Predictions of a model fitted to DFT for real and hypothetical materials.

Crystal & Space group & Case & Functional & Remark & Result \\
\hline
β-Ga₂O₃–β-(AlₓGa₁₋ₓ)₂O₃ (x = 0.625) heterointerface, strained to β-Ga₂O₃ (010) & - & - & an ML model of a dielectric-dependent hybrid + SOC & this method failed a lab check & conduction band discontinuity ΔE_c (positive if higher in β-Al₁.₂₅Ga₀.₇₅O₃) 1.3 eV \\
Ge14H12N2O3 & Cc & - & ML-hybrid DFT (HSE06) & - & estimated E_g 2.1 eV \\
Si4Mn3N7(BN3) & Amm2 & at 300 K & ML-r2SCAN+U & - & lattice contribution to thermal conductivity in the isotopically pure limit 35 W/(m K) \\
CuNi2O3 & C2/m & (20-1) surface, from the bulk band edges & ML-hybrid DFT (HSE06) & - & valence band maximum below the vacuum level 5.4 eV \\
In0.0625Al0.125Ga0.8125As/Al0.25Ga0.75As on GaAs(110) & - & - & ML-HSE06 + SOC & this method failed a lab check & conduction band discontinuity ΔE_c (positive if higher in Al₀.₂₅Ga₀.₇₅As) 0.1 eV \\
Ba5Lu15Sb18 & P4/mmm & (212) surface & ML-r2SCAN+rVV10 & - & E_vac − E_F 3.7 eV \\
AgIn₂Ga & C2/m, #12 & (11-2) surface plane & ML-DFT (r2SCAN) & - & E_vac − E_F 4.1 eV \\
RbTbO₂ & R-3m, #166 & - & ML-hybrid DFT (HSE06) & - & static relative permittivity 15 \\
P63/mmc Be(0001) on P63/mmc MoTe2(0001) & - & - & ML-r2SCAN+rVV10 with HSE06 band edges & this method failed a lab check & n-type Schottky barrier height 0.8 eV \\
In5GeB2 & I4/mcm & (102) surface & ML-DFT (r2SCAN) & - & E_vac − E_F 4.1 eV \\
HgBeS₂ & Cm, #8 & at 300 K & ML-r2SCAN+rVV10 & - & lattice contribution to thermal conductivity in the isotopically pure limit 1.9 W/(m K) \\
Ba9Zr8SnO27 & P-31m & (10-11) surface & ML-DFT (r2SCAN) & - & specific surface energy 1.3 J/m² \\
defect chalcopyrite ZnIn₂Te₄(100) on a cubic GaAs(110) substrate & - & - & ML-r2SCAN+rVV10 with HSE06 band edges & - & valence band discontinuity ΔE_v (positive if higher in ZnIn₂Te₄) -0.4 eV \\
ScZrOs₂ & Fm-3m, #225 & (331) surface plane & ML-DFT (r2SCAN) & - & E_vac − E_F 3.9 eV \\
PbZrₓSn₁₋ₓO₃ (x = 0.75)–BiScO₃ heterointerface, strained to Ba₀.₅Pb₀.₅HfO₃ (001) & - & - & an ML model of a dielectric-dependent hybrid + SOC & this method failed a lab check & conduction band discontinuity ΔE_c (positive if higher in BiScO₃) -0.1 eV \\
monolayer HfSe2 on VS2 & - & - & ML-r2SCAN+rVV10 & - & work of adhesion W_adh for rigid separation 0.3 J/m² \\
HfSn/GaN(000-1) interface & - & - & ML-DFT (r2SCAN) & - & interfacial energy -0.3 J/m² \\
Cs3Cu15Sn16Hg6 & Pmc21 & - & ML-r2SCAN+rVV10 & - & enthalpy of formation 0.0 eV/atom \\
In3Ga5O12 & Pna21 & - & ML-r2SCAN and HSE06 & - & electronic part of the relative permittivity (ε_el) 3.8 \\
Ce3C2S & Immm & (011) surface & ML-DFT (r2SCAN) & - & E_vac − E_F 2.8 eV \\
TcAlGe & Cmcm, #63 & - & ML-DFT (r2SCAN) & - & electronic part of the relative permittivity (ε_el) 21 \\
Y₁₅Te₃As₁₀Se₂ & P6₃mc, #186 & - & ML-DFT (r2SCAN) & without LO-TO splitting & highest optical phonon frequency at Γ 236 1/cm \\
Na6Te6S14O7 & C2 & - & ML-r2SCAN+rVV10 & - & estimated E_g 1.5 eV \\
PbTiO3/AgNbO3 on KTaO3(001) & - & - & an ML model of a dielectric-dependent hybrid + SOC & this method failed a lab check & conduction band discontinuity ΔE_c (positive if higher in AgNbO₃) -0.4 eV \\